Predictions of a model fitted to DFT for known or invented materials:

## Ba3P3PbBrF22 (#129)
ML-r2SCAN+rVV10 results
Debye temp. (from avg. phonon frequency): 638 K

## ordered Ag2ZnGe0.125Si0.875Se4 (#82)
ML-r2SCAN+rVV10 results
Debye temp. (from avg. phonon frequency): 296 K

## La3LuCdS8 (#4)
ML-r2SCAN meta-GGA results
Debye temp. (from avg. phonon frequency): 340 K

## K3Ho2Cl9 (#167)
ML-r2SCAN+rVV10 results
Debye temp. (from avg. phonon frequency): 255 K

## BaAl2Se4 (P4/nbm)
ML-r2SCAN+rVV10 results
Debye temp. (from avg. phonon frequency): 347 K

## ordered Sr0.5Ca0.5Fe2O4 (#2)
ML-r2SCAN meta-GGA results
Debye temp. (from avg. phonon frequency): 648 K

## RaMg14NiO16 (#47)
ML-r2SCAN+U results
Debye temp. (from avg. phonon frequency): 702 K

## Co2(SeO3)F2 (P2)
ML-r2SCAN+U results
Debye temp. (from avg. phonon frequency): 610 K

## Ca3Zn(OH)6Cl2 (#166)
ML-r2SCAN meta-GGA results
Debye temp. (from avg. phonon frequency): 1423 K

## ScRhO4 (#12)
ML-r2SCAN+U results
Debye temp. (from avg. phonon frequency): 728 K

## RbNd(SO4)2 (#52)
ML-r2SCAN meta-GGA results
Debye temp. (from avg. phonon frequency): 903 K

## Ga2CoSb (#44)
ML-r2SCAN meta-GGA results
Debye temp. (from avg. phonon frequency): 296 K

## bismuth selenide iodide (#62)
ML-r2SCAN+rVV10 results
Debye temp. (from avg. phonon frequency): 182 K

## Mg4NiO5 (#12)
ML-r2SCAN+U results
Debye temp. (from avg. phonon frequency): 741 K

## Bi2CuRuO8 (#65)
ML-r2SCAN meta-GGA results
Debye temp. (from avg. phonon frequency): 613 K

## SrCaTiO4 (#194)
ML-r2SCAN meta-GGA results
Debye temp. (from avg. phonon frequency): 611 K

## SrCa2Zr2O7 (#44)
ML-r2SCAN meta-GGA results
Debye temp. (from avg. phonon frequency): 589 K

## NbRuS4 (#15)
ML-r2SCAN+rVV10 results
Debye temp. (from avg. phonon frequency): 484 K

## BaCoRhO6 (#1)
ML-r2SCAN+U results
Debye temp. (from avg. phonon frequency): 694 K

## ScRhSi2 (#63)
ML-r2SCAN meta-GGA results
Debye temp. (from avg. phonon frequency): 455 K

## Bi10Se3 (#53)
ML-r2SCAN+rVV10 results
Debye temp. (from avg. phonon frequency): 153 K

## Mo8TcS15 (P3m1)
ML-r2SCAN+rVV10 results
Debye temp. (from avg. phonon frequency): 535 K

## Co3Cu2Ni (#191)
ML-r2SCAN meta-GGA results
Debye temp. (from avg. phonon frequency): 374 K

## AuCrTi4 (P2/m)
ML-r2SCAN+rVV10 results
Debye temp. (from avg. phonon frequency): 357 K

## YPd3S4 (#223)
ML-r2SCAN meta-GGA results
Debye temp. (from avg. phonon frequency): 379 K

## RbSbSe2 (#15)
ML-r2SCAN meta-GGA results
Debye temp. (from avg. phonon frequency): 195 K

## BaMoCl5 (C2/c)
ML-r2SCAN+U results
Debye temp. (from avg. phonon frequency): 302 K

## BaIn4Te4S5 (P63)
ML-r2SCAN+rVV10 results
Debye temp. (from avg. phonon frequency): 276 K

## Cu2MnGeTe2Se2 (#5)
ML-r2SCAN meta-GGA results
Debye temp. (from avg. phonon frequency): 263 K

## BaLaInSnGe (#157)
ML-r2SCAN meta-GGA results
Debye temp. (from avg. phonon frequency): 187 K

## MnSn (#136)
ML-r2SCAN meta-GGA results
Debye temp. (from avg. phonon frequency): 259 K

## La2WO5(O2) (#61)
ML-r2SCAN meta-GGA results
Debye temp. (from avg. phonon frequency): 648 K